# ML estimates for possibly hypothetical materials (not simulated directly)

ML-DFT (r2SCAN) predicts that the (011) facet of W₃InF₁₂ in P2₁/c has an IP of 5.40 eV. an ML model of a dielectric-dependent hybrid with spin–orbit coupling predicts that the β-Al₀.₂₅In₀.₂₅Ga₁.₅O₃/β-(AlₓGa₁₋ₓ)₂O₃ (x = 0.625) heterojunction on a (−201) β-Al₀.₅In₀.₂₅Ga₁.₂₅O₃ substrate (remark: this method failed a lab check) has a conduction-band offset (β-Al₁.₂₅Ga₀.₇₅O₃ minus β-Al₀.₂₅In₀.₂₅Ga₁.₅O₃) of 0.86 eV. ML-DFT (r2SCAN) gives Zr2Nb2P2CN in P-1 an estimated energy gap of 0.00 eV. ML-DFT (r2SCAN) predicts that MnZn5 in P1 has an enthalpy of formation of -0.03 eV/atom. ML-r2SCAN+rVV10 predicts that AuCd₂SbS₄ in P-3m1 has a rigidity modulus of 13.5 GPa. ML-DFT (r2SCAN) gives Ga₃IrY₃ in Cmcm an estimated energy gap of 0.00 eV. ML-DFT (r2SCAN) predicts that a neutral B vacancy in Y2Rh6B in Fm-3m (B-rich) has a defect formation enthalpy ΔHf of 2.27 eV. an ML model of a dielectric-dependent hybrid with spin–orbit coupling predicts that the β-(InₓGa₁₋ₓ)₂O₃ (x = 0.125)/β-AlGaO₃ heterojunction on a (−201) β-Al₀.₅Ga₁.₅O₃ substrate (remark: this method failed a lab check) has a valence-band offset (β-In₀.₂₅Ga₁.₇₅O₃ minus β-AlGaO₃) of 0.37 eV.